Estimated by a model fitted to DFT

F on O's site next to Na on Zr's site in monoclinic ZrO2 (P21/c) was studied in ML-estimated hybrid DFT (HSE06) (remark: shallow levels aren't counted), where its E(2−/0) - E_VBM equals 1.47 eV.

Within surrogate hybrid DFT (HSE06), Sr on Al's site next to interstitial Li in wurtzite AlN (P63mc) is found to have an E_b ((Sr_Al-Li_i)^+ formed from Sr_Al^0 + Li_i^+, energy released on pairing) of 0.55 eV.